Estimated by a model fitted to DFT

With ML-r2SCAN+rVV10, we obtain for the orthorhombic BaZnOS (001)/hexagonal ZnS (0001)A interface an interface separation energy of 0.75 J/m².

With ML-r2SCAN+rVV10, we obtain for the cubic YPt3 (111)/tetragonal Ba2Nb5O9 (001) interface an interface separation energy of 1.82 J/m².

Calculations on P63/mmc Os(10-11) on Pnma Ru4Si3(001) with ML-r2SCAN+rVV10 yield an interface separation energy of 4.93 J/m².

With ML-r2SCAN+rVV10, we obtain for rhombohedral perovskite-structured LaAlO3 (10−10) with an Au (111) overlayer (remark: this method failed a lab check: a work of adhesion's change between two substrates) a work of interfacial separation per unit area of 0.75 J/m².

With ML-r2SCAN+rVV10, we obtain for the tetragonal Zr3Te (101)/rhombohedral Al4C3 (0001) interface (remark: this method failed a lab check: work of separation) an interface separation energy of 1.51 J/m².

With ML-r2SCAN+rVV10, we obtain for P6/mmm NbB2(0001) on P-3m1 Ge2As2Te5(0001) (remark: this method failed a lab check: work of separation) an interface separation energy of 2.14 J/m².

With ML-r2SCAN+rVV10, we obtain for the cubic Au (100)/cubic Bi4Si3O12 (110) interface (remark: this method failed a lab check: work of separation) an interface separation energy of 0.68 J/m².

Calculations on P4/mmm FePt(101) on Fm-3m Li2Se(111) with ML-r2SCAN+rVV10 (remark: this method failed a lab check: work of separation) yield an interface separation energy of 0.79 J/m².

With ML-r2SCAN+rVV10, we obtain for the tetragonal Ta2Si (101)/hexagonal Zr5Al3C (10-11) interface an interface separation energy of 4.05 J/m².

With ML-r2SCAN+rVV10, we obtain for the cubic Co2MnSn (111)/monoclinic MoTe2 (001) interface an interface separation energy of 1.63 J/m².

With ML-r2SCAN+rVV10, we obtain for the cubic Pd (100)/cubic LuRh2 (100) interface an interface separation energy of 4.16 J/m².

With ML-r2SCAN+rVV10, we obtain for P4/nmm ZrSiS(001) on P212121 ZnO2H2(001) (remark: this method failed a lab check: work of separation) an interface separation energy of 0.82 J/m².

With ML-r2SCAN+rVV10, we obtain for the hexagonal YB2 (10-11)/cubic LaH2 (111) interface an interface separation energy of 1.57 J/m².

Calculations on the trigonal MgBe2N2 (10-11)/orthorhombic RuAs2 (010) interface with ML-r2SCAN+rVV10 yield an interface separation energy of 0.7 J/m².

With ML-r2SCAN+rVV10, we obtain for the rhombohedral NaN3 (01-12)/monoclinic Te2O5 (001) interface an interface separation energy of 0.45 J/m².

With ML-r2SCAN+rVV10, we obtain for monazite-structured LaPO4 (001) with a Re (0001) overlayer (remark: this method failed a lab check: a work of adhesion's change between two substrates) a work of interfacial separation per unit area of 1.01 J/m².

With ML-r2SCAN+rVV10, we obtain for I4/mcm CuAl2(101) on R32 Ni3S2(21-31) an interface separation energy of 1.55 J/m².

With ML-r2SCAN+rVV10, we obtain for the cubic Au (100)/tetragonal MgH2 (100) interface (remark: this method failed a lab check: work of separation) an interface separation energy of 1.55 J/m².

Calculations on the tetragonal TbPO4 (100)/tetragonal HfSiO4 (100) interface with ML-r2SCAN+rVV10 yield an interface separation energy of 2.15 J/m².

Calculations on P63/mmc Zr2InN(0001) on Fm-3m Rh(111) with ML-r2SCAN+rVV10 yield an interface separation energy of 5.93 J/m².

Calculations on the cubic Fe (110)/hexagonal Ta2AlC (0001) interface with ML-r2SCAN+rVV10 yield an interface separation energy of 5.31 J/m².

With ML-r2SCAN+rVV10, we obtain for F-43m ZnTe(110) on R-3c Al2O3(01-12) an interface separation energy of 0.29 J/m².

With ML-r2SCAN+rVV10, we obtain for the cubic ZrN (100)/tetragonal Hf3Si2 (100) interface an interface separation energy of 2.68 J/m².

Calculations on the tetragonal MoSi2 (101)/tetragonal FeNi (101) interface with ML-r2SCAN+rVV10 yield an interface separation energy of 4.15 J/m².

With ML-r2SCAN+rVV10, we obtain for the cubic V (111)/hexagonal BaAg5 (0001) interface an interface separation energy of 2.69 J/m².

With ML-r2SCAN+rVV10, we obtain for I-42d AgInSe2(101) on F-43m YNiSb(100) an interface separation energy of 1.39 J/m².

Calculations on the tetragonal InGaAs2 (001) [zincblende (100)]/cubic Mg2Sn (111) interface with ML-r2SCAN+rVV10 yield an interface separation energy of 1.02 J/m².

Calculations on the cubic ThRh3 (110)/cubic ZnSe (100) interface with ML-r2SCAN+rVV10 (remark: this method failed a lab check: work of separation) yield an interface separation energy of 2.1 J/m².

Calculations on the tetragonal Ta2Si (211)/orthorhombic PdGe (101) interface with ML-r2SCAN+rVV10 yield an interface separation energy of 3.08 J/m².

With ML-r2SCAN+rVV10, we obtain for Pnma TiSi(110) on I41md TaP(103) an interface separation energy of 2.6 J/m².

With ML-r2SCAN+rVV10, we obtain for the hexagonal Dy (0001)/orthorhombic Ru5Si3 (110) interface an interface separation energy of 4.2 J/m².

With ML-r2SCAN+rVV10, we obtain for WSi-terminated W5Si3-structured W5Si3 (110) with a Cu (111) overlayer (remark: this method has passed no lab check, and failed one on pairs that react) a work of interfacial separation per unit area of 3.85 J/m².